These calculated values have been blurred a little, so none is exact

{"formula": "HfZrO4", "sg": "Pc", "case": "F(O)-La(Zr), an ordered alloy", "xc": "approximate hybrid DFT (HSE06)", "pair binding energy (positive = bound) for F(O)[+] + La(Zr)[-] → (F(O)-La(Zr))[0] [eV]": 0.13}
{"formula": "MoS2", "sg": "P63/mmc", "case": "Ar migration by the interstitial mechanism, bulk 2H, charge 0", "xc": "approximate DFT (r2SCAN)", "remark": "r2SCAN's barrier changed by -0.35 eV from the smaller supercell to the larger, so it may not be converged in the cell's size", "Em in the (0 0 1) plane [eV]": 2.06}
{"formula": "bixbyite In2O3", "sg": "Ia-3", "case": "C on O's site next to Hf on In's site", "xc": "approximate hybrid DFT (HSE06)", "remark": "the host may rearrange around C_O–Hf_In(+5); C_O–Hf_In(+5) may not be converged; C_O(+6) may not be converged", "pair binding energy (positive = bound) for Fermi level in the middle of the gap [eV]": -2.34}
{"formula": "c-BN", "case": "Si(B)-Si(B)", "xc": "approximate hybrid DFT (HSE06)", "pair binding energy (positive = bound) for Si(B)[+] + Si(B)[+] → (Si(B)-Si(B))[2+] [eV]": -0.64}
{"formula": "MgO", "case": "V(Mg)-H(i)", "xc": "approximate hybrid DFT (HSE06)", "pair binding energy (positive = bound) for Fermi level at the conduction band minimum [eV]": -0.73}
{"formula": "α-quartz SiO2", "case": "C(Si)-C(Si)", "xc": "approximate hybrid DFT (HSE06)", "remark": "C_Si–C_Si(0) may not be converged", "(+/0) defect level above the top of the valence band [eV]": 2.98}
{"formula": "HfSiO4", "sg": "I41/amd", "case": "F on O's site next to interstitial H", "xc": "approximate hybrid DFT (HSE06)", "remark": "the host may rearrange around F_O–H_i(-2); some electrons of F_O–H_i(-4) may be the host's own", "(2-/4-) defect level above the top of the valence band [eV]": 7.29}
{"formula": "Al2O3", "sg": "C2/m", "case": "migration of the N(O)–V(O) pair, θ-phase, q=-1", "xc": "approximate DFT (r2SCAN)", "remark": "At the highest saddle the closed shell isn't the lowest electronic state", "ΔEm ([0 1 0] direction) [eV]": 4.77}
{"formula": "BeO", "sg": "P6_3mc", "case": "migration of the Cd(Be)–V(Be) pair, wurtzite, q=-2", "xc": "approximate DFT (r2SCAN)", "Em in the (0 0 1) plane [eV]": 2.27}
{"formula": "InP", "case": "Cd(In)-Zn(In)", "xc": "approximate hybrid DFT (HSE06)", "remark": "the host may rearrange around Cd_In–Zn_In(0)", "pair binding energy (positive = bound) for Cd(In)[-] + Zn(In)[-] + 2 h⁺ → (Cd(In)-Zn(In))[0] [eV]": 0.26}
{"formula": "beta-Ga2O3", "case": "C(O)-V(O)", "xc": "approximate hybrid DFT (HSE06)", "remark": "C_O–v_O(+6) may not be converged; the host may rearrange around C_O–v_O(+4); the host may rearrange around C_O–v_O(+6)", "(6+/4+) defect level above the top of the valence band [eV]": 1.52}
{"formula": "GaP", "case": "migration of the Hf interstitial, q=0, unpaired electrons: 2", "xc": "approximate hybrid DFT (HSE06)", "ΔEm for 3D migration [eV]": 0.95}